ML estimates for materials that may not exist (not simulated directly).

Within ML-r2SCAN+rVV10, monolayer GaTe on Tl(10-10) is found to have an unrelaxed separation energy per unit area of 0.3 J/m^2. the Fe(110)/1L WSSe (Se side down) junction was studied in ML-r2SCAN+rVV10, where its unrelaxed separation energy per unit area equals 1.2 J/m^2. the Pd(111)/1L WSi2N4 junction was studied in ML-r2SCAN+rVV10, where its unrelaxed separation energy per unit area equals 0.6 J/m^2. the PdTe2/1L MoSe2 junction was studied in ML-r2SCAN+rVV10, where its unrelaxed separation energy per unit area equals 0.3 J/m^2. the Sn(100)/1L ZrS3 junction was studied in ML-r2SCAN+rVV10, where its unrelaxed separation energy per unit area equals 0.4 J/m^2. the Au(111)/1L WSi2N4 junction was studied in ML-r2SCAN+rVV10, where its unrelaxed separation energy per unit area equals 0.5 J/m^2. Within ML-r2SCAN+rVV10, the TaSe2/1L ZrNCl junction is found to have an unrelaxed separation energy per unit area of 0.2 J/m^2. Within ML-r2SCAN+rVV10, the IrTe2/1L ZrS2 junction is found to have an unrelaxed separation energy per unit area of 0.3 J/m^2. the Ru(11-20)/1L Sb2Te3 junction was studied in ML-r2SCAN+rVV10, where its unrelaxed separation energy per unit area equals 4.2 J/m^2. the graphite/1L BiOI junction was studied in ML-r2SCAN+rVV10, where its unrelaxed separation energy per unit area equals 0.3 J/m^2. the Cr(110)/1L HfSe2 junction was studied in ML-r2SCAN+rVV10, where its unrelaxed separation energy per unit area equals 1.9 J/m^2. Within ML-r2SCAN+rVV10, the TiC(100)/1L WSi2N4 junction is found to have an unrelaxed separation energy per unit area of 0.4 J/m^2. the MoSi2(110)/1L MoSSe (Se side down) junction was studied in ML-r2SCAN+rVV10, where its unrelaxed separation energy per unit area equals 0.8 J/m^2. Within ML-r2SCAN+rVV10, monolayer HfSe2 on TaSe2 is found to have an unrelaxed separation energy per unit area of 0.3 J/m^2. the Pd(100)/1L BiOCl junction was studied in ML-r2SCAN+rVV10, where its unrelaxed separation energy per unit area equals 0.8 J/m^2. the TaSe2/1L InSe junction was studied in ML-r2SCAN+rVV10, where its unrelaxed separation energy per unit area equals 0.2 J/m^2. Within ML-r2SCAN+rVV10, the PtTe/1L PbI2 junction is found to have an unrelaxed separation energy per unit area of 0.2 J/m^2. Within ML-r2SCAN+rVV10, monolayer BiOI on 1T-TaSe2 is found to have an unrelaxed separation energy per unit area of 0.2 J/m^2. Within ML-r2SCAN+rVV10, monolayer PdSe2 on Sb(01-12) is found to have an unrelaxed separation energy per unit area of 0.4 J/m^2. the RuO2(110)/1L MoSi2N4 junction was studied in ML-r2SCAN+rVV10, where its unrelaxed separation energy per unit area equals 0.4 J/m^2. Within ML-r2SCAN+rVV10, the Al(111)/1L α-In2Se3 (tetrahedral In down) junction is found to have an unrelaxed separation energy per unit area of 0.3 J/m^2. Within ML-r2SCAN+rVV10, the Ru(0001)/1L BiOBr junction is found to have an unrelaxed separation energy per unit area of 0.6 J/m^2. Within ML-r2SCAN+rVV10, the Os(0001)/1L GeSe junction is found to have an unrelaxed separation energy per unit area of 2.5 J/m^2. Within ML-r2SCAN+rVV10, monolayer SnS2 on VTe2 is found to have an unrelaxed separation energy per unit area of 0.3 J/m^2.